Surrogate-model predictions for real and hypothetical materials (not first-principles results).

## cubic Nb₃Sn (100)/tetragonal LaCuOSe (102)
ML-r2SCAN+rVV10 results
remark: this method failed a lab check
work of separation W_sep: 1.98 J m-2

## P-62m Pd2Si(10-10) on Ccce AuSn4(001)
ML-r2SCAN+rVV10 results
remark: this method failed a lab check
work of separation W_sep: 1.91 J m-2

## hexagonal Mg (0001)/fcc Cu (110), fit 3
ML-r2SCAN+rVV10 results
remark: this method failed a lab check
work of separation W_sep: 2.38 J m-2

## rutile RuO₂ (100)/hexagonal ZnO (101̄0)
ML-r2SCAN+rVV10 results
remark: this method failed a lab check
work of separation W_sep: 1.15 J m-2

## I41/amd Sn(110) on I41/a ZrGeO4(001)
ML-r2SCAN+rVV10 results
remark: this method failed a lab check
work of separation W_sep: 0.45 J m-2

## α-SeO₂ (100)/hexagonal GaN (101̄0)
ML-r2SCAN+rVV10 results
remark: this method failed a lab check
work of separation W_sep: 0.63 J m-2

## fcc Pt (100)/hexagonal KSnAs (101̄0)
ML-r2SCAN+rVV10 results
remark: this method failed a lab check
work of separation W_sep: 2.24 J m-2

## monoclinic TaTe₂ (201̄)/fcc Ag (111)
ML-r2SCAN+rVV10 results
remark: this method failed a lab check
work of separation W_sep: 0.99 J m-2

## bcc Ra (110)/monoclinic TaON (111)
ML-r2SCAN+rVV10 results
remark: this method failed a lab check
work of separation W_sep: 1.45 J m-2

## tetragonal Hf₅Te₄ (110)/cubic SrTl (100)
ML-r2SCAN+rVV10 results
remark: this method failed a lab check
work of separation W_sep: 1.13 J m-2

## P63/m Nb3Te4(10-10) on I-42d CuGaSe2(110)
ML-r2SCAN+rVV10 results
remark: this method failed a lab check
work of separation W_sep: 0.89 J m-2

## Fm-3m TbAs(100) on I41/amd WB(001)
ML-r2SCAN+rVV10 results
remark: this method failed a lab check
work of separation W_sep: 1.97 J m-2

## monoclinic BiScO₃ (010)/rhombohedral CdCl₂ (0001)
ML-r2SCAN+rVV10 results
remark: this method failed a lab check
work of separation W_sep: 0.22 J m-2

## D022 NbGa₃ (112)/tetragonal Pb₂ZrTiO₆ (110) [perovskite (100)]
ML-r2SCAN+rVV10 results
remark: this method failed a lab check
work of separation W_sep: 1.49 J m-2

## bcc V (110)/hexagonal Ru (0001), fit 2
ML-r2SCAN+rVV10 results
remark: this method failed a lab check
work of separation W_sep: 6.26 J m-2

## I41/amd In2S3(001) on Fm-3m TiC(100)
ML-r2SCAN+rVV10 results
remark: this method failed a lab check
work of separation W_sep: 0.87 J m-2